## NbPtAl (Pnma)
ML-r2SCAN, from the Fermi surface results
direction-averaged plasma frequency: 2.72 eV